Task: estimate the ML-DFT (r2SCAN) result for rhombohedral TeW6S2 (R3, rhombohedral).
Answer: resistivity ρ at 300 K 89 μΩ-cm

Q: What does ML-DFT (PBEsol) give for tetragonal Fe4O5 (I4/mmm, tetragonal)?
A: The resistivity ρ at 300 K is 75 μΩ-cm.

Q: What does ML-DFT (r2SCAN) give for amorphous Sb21Ga7Te65S7 (remark: a learned potential made the glass)?
A: The DC dielectric constant is 37.4.

Q: What does ML-r2SCAN+rVV10 give for monoclinic Tl2Hg2PdCl8 (C2/m, monoclinic) (remark: without LO-TO splitting)?
A: The highest-frequency Γ mode without LO–TO splitting is 347 cm^-1.

Q: What does ML-DFT (r2SCAN) give for monoclinic KAsOS (Pm, monoclinic) (remark: without LO-TO splitting)?
A: The highest-frequency Γ mode without LO–TO splitting is 806 cm^-1.

Q: What does ML-r2SCAN+rVV10 give for a film of tetragonal XeIF7(001) on trigonal magnesium iodide (0001) (remark: this method failed a lab check)?
A: The interfacial work of separation is 0.12 J/m2.

Q: What does ML-DFT (r2SCAN) give for monoclinic Mg6Fe6NiGe6Rh2 (Pm, monoclinic)?
A: The compression modulus is 99 GPa.

Task: estimate the ML-r2SCAN+rVV10 result for a film of silica(101) [P41212] on rhombohedral aluminum carbide (0001) (remark: this method failed a lab check).
Answer: interfacial work of separation 1.61 J/m2